Surrogate-model predictions for known or invented materials.

Compound & Theory & Remark & Hole barrier from the first layer into the second [eV] \\
\hline
BaTiO3/PbTi0.25Ge0.75O3 on NaNbO3(001) & an ML model of a dielectric-dependent hybrid+SOC & this method failed a lab check & -0.7 \\
BaTiO₃/SrHfO₃ on La₀.₅Y₀.₅Al₀.₂₅Lu₀.₇₅O₃(001) & an ML model of a dielectric-dependent hybrid+SOC & this method failed a lab check & 0.9 \\
β-Al₁.₂₅In₀.₅Ga₀.₂₅O₃/β-(AlₓGa₁₋ₓ)₂O₃ (x = 0.375) on β-Ga₂O₃(2̄01) & an ML model of a dielectric-dependent hybrid+SOC & this method failed a lab check & 0.2 \\
β-(AlₓIn₁₋ₓ)₂O₃ (x = 0.75)/β-AlₓIn₁₋ₓGaO₃ (x = 0.75) on β-Al₀.₅Ga₁.₅O₃(001) & an ML model of a dielectric-dependent hybrid+SOC & this method failed a lab check & -0.2 \\
BaHfₓTi₁₋ₓO₃ (x = 0.25)/LaScO₃ on Ba₀.₅Ca₀.₅HfO₃(001) & an ML model of a dielectric-dependent hybrid+SOC & this method failed a lab check & 0.2 \\
CaZrO₃/LaₓY₁₋ₓScO₃ (x = 0.5) on LaAlO₃(001) & an ML model of a dielectric-dependent hybrid+SOC & this method failed a lab check & -0.5 \\
LaₓBi₁₋ₓScO₃ (x = 0.5)/SrZrₓSn₁₋ₓO₃ (x = 0.5) on SrHfO₃(001) & an ML model of a dielectric-dependent hybrid+SOC & this method failed a lab check & 1.2 \\
Sr0.5Pb0.5Zr0.75Hf0.25O3/SrSnO3 on KNbO3(001) & an ML model of a dielectric-dependent hybrid+SOC & this method failed a lab check & 1.6 \\
β-(AlₓGa₁₋ₓ)₂O₃ (x = 0.75)/β-Al₀.₇₅In₀.₅Ga₀.₇₅O₃ on β-Al₀.₇₅Ga₁.₂₅O₃(2̄01) & an ML model of a dielectric-dependent hybrid+SOC & this method failed a lab check & -0.7 \\
SrSnO3/LaScO3 on K0.5Ag0.5TaO3(001) & an ML model of a dielectric-dependent hybrid+SOC & this method failed a lab check & -0.8 \\
KNbO₃/BiLuO₃ on SrZr₀.₂₅Hf₀.₇₅O₃(001) & an ML model of a dielectric-dependent hybrid+SOC & this method failed a lab check & -0.6 \\
YScₓIn₁₋ₓO₃ (x = 0.25)/BaₓPb₁₋ₓTiO₃ (x = 0.5) on BiScO₃(001) & an ML model of a dielectric-dependent hybrid+SOC & this method failed a lab check & -0.8 \\
β-(AlₓGa₁₋ₓ)₂O₃ (x = 0.375)/β-AlInₓGa₁₋ₓO₃ (x = 0.5) on β-Al₀.₅Ga₁.₅O₃(001) & an ML model of a dielectric-dependent hybrid+SOC & this method failed a lab check & -0.2 \\
NaNbO₃/LaScO₃ on Ba₀.₅Sr₀.₅TiO₃(001) & an ML model of a dielectric-dependent hybrid+SOC & this method failed a lab check & 0.0 \\
β-Al₀.₂₅In₀.₂₅Ga₁.₅O₃/β-(AlₓGa₁₋ₓ)₂O₃ (x = 0.625) on β-Ga₂O₃(2̄01) & an ML model of a dielectric-dependent hybrid+SOC & this method failed a lab check & 0.4 \\
LaScₓIn₁₋ₓO₃ (x = 0.5)/BaSnO₃ on Sr₀.₅Pb₀.₅HfO₃(001) & an ML model of a dielectric-dependent hybrid+SOC & this method failed a lab check & 0.6 \\
CaSnO₃/NaTaₓSb₁₋ₓO₃ (x = 0.5) on SrHf₀.₂₅Ti₀.₇₅O₃(001) & an ML model of a dielectric-dependent hybrid+SOC & this method failed a lab check & -0.2 \\
KNbₓSb₁₋ₓO₃ (x = 0.5)/La₀.₅Bi₀.₅In₀.₅Y₀.₅O₃ on CaHfO₃(001) & an ML model of a dielectric-dependent hybrid+SOC & this method failed a lab check & -1.2 \\
KTaO₃/LaAlₓLu₁₋ₓO₃ (x = 0.25) on KTaO₃(001) & an ML model of a dielectric-dependent hybrid+SOC & this method failed a lab check & -0.6 \\
BaSnₓTi₁₋ₓO₃ (x = 0.25)/KₓNa₁₋ₓTaO₃ (x = 0.5) on SrZr₀.₅Sn₀.₅O₃(001) & an ML model of a dielectric-dependent hybrid+SOC & this method failed a lab check & 0.0 \\
LaAlₓLu₁₋ₓO₃ (x = 0.5)/SrZrₓGe₁₋ₓO₃ (x = 0.75) on Sr₀.₅Ca₀.₅HfO₃(001) & an ML model of a dielectric-dependent hybrid+SOC & this method failed a lab check & 0.7 \\
LaₓY₁₋ₓScO₃ (x = 0.5)/KNbO₃ on Ba₀.₅Sr₀.₅Zr₀.₂₅Ti₀.₇₅O₃(001) & an ML model of a dielectric-dependent hybrid+SOC & this method failed a lab check & -0.2 \\
SrHfO3/KNb0.75Sb0.25O3 on KTaO3(001) & an ML model of a dielectric-dependent hybrid+SOC & this method failed a lab check & -0.2 \\
β-Al0.75In0.5Ga0.75O3/β-Al1.25Ga0.75O3 on β-Al0.5In0.5GaO3(−201) & an ML model of a dielectric-dependent hybrid+SOC & this method failed a lab check & 0.4 \\